These calculated values have been blurred a little, so none is exact.

Q: What is the approximate HSE06+SOC segregation energy E_seg from the bulk for As for Si in plane 4 (site 1, with 1 Ge and 3 Si as neighbours) at a contact of amorphous Ti0.33(Si,Ge)0.67 on Si0.5Ge0.5, sample 4? A: -0.31 eV.
The table lists the approximate HSE06+SOC segregation energy E_seg from the bulk for sample 15 of the Si0.5Ge0.5/amorphous Ti0.50(Si,Ge)0.50 junction with the Ge atom at site 4 of plane 2 (first shell: 4 Ge) replaced by Sb as -1.46 eV.
Question: For indium replacing silicon at site 4 (surrounded by 2 Hf and 4 Si) in atomic plane 2 of sample 3 of an amorphous Hf0.50Si0.50 contact on silicon, what is the segregation energy E_seg from the bulk in approximate r2SCAN (VASP, relaxed, force limit: 0.01, spin orbit: False)? Answer: -1.68 eV.
With the approximate r2SCAN (VASP, relaxed, k points: 3) functional, the segregation energy E_seg from the bulk for S_Si in the film at the a-Ti0.50Si0.50/Si interface (wide sample 9, site 8, coordination: 5 Ti, 3 Si) works out to about -2.25 eV.
The approximate r2SCAN (VASP, unrelaxed, k points: 2) prediction for the segregation energy E_seg from the bulk of S for Ge in the film (site 6, with 7 Ti and 2 Si as neighbours) at a contact of amorphous Ti0.62(Si,Ge)0.38 on Si0.5Ge0.5, sample 4 is -2.57 eV.
As for the As-for-Si substitution at plane 1, site 1 (4-fold coordinated by Si) in a-Pt0.50Si0.50-on-Si contact sample 1, the segregation energy E_seg from the bulk with approximate HSE06 (VASP, unrelaxed) comes out at about -0.7 eV.
With the approximate r2SCAN (VASP, relaxed) functional, the segregation energy E_seg from the bulk for Sb for Si in plane 3 (site 4, with 4 Si as neighbours) at a contact of amorphous Ti0.50Si0.50 on Si, sample 15 works out to about -0.75 eV.
